ML estimates for materials that may not exist (not first-principles results)

When Ni$_3$Cr$_4$BaF$_{30}$ (P1) is calculated with ML-r2SCAN+U+rVV10, the vibrational free energy (298 K) is 24 meV/atom.
When C$_6$H$_6$Ca$_4$S$_2$ (P2$_1$/c) is calculated with ML-r2SCAN+rVV10, the vibrational free energy (298 K) is 123 meV/atom.
We ran ML-r2SCAN+rVV10 on SrCa2SbP (P4mm) and found that its vibrational free energy (298 K) is -36 meV/atom.
When Ca5Bi4P4 (C2/m) is calculated with ML-r2SCAN, the vibrational free energy (298 K) is -37 meV/atom.
When CrSrSO$_6$ (P$\bar{3}$1c) is calculated with ML-r2SCAN, the vibrational free energy (298 K) is 61 meV/atom.
We ran ML-r2SCAN+rVV10 on Ba$_2$GeSe$_4$ (P2$_1$/m) and found that its vibrational free energy (298 K) is -53 meV/atom.
We ran ML-r2SCAN+U on MnBeO2 (Pca21) and found that its vibrational free energy (298 K) is 64 meV/atom.
We ran ML-r2SCAN on Ti$_{10}$Ga$_3$H$_5$Au$_2$ (P6$_3$/mmc) and found that its vibrational free energy (298 K) is 39 meV/atom.